Bi2 O7 Ti2 [C2/m], (111) face, from the bulk band edges
functional: ML-DFT-r2SCAN
ionization energy: 6.05 eV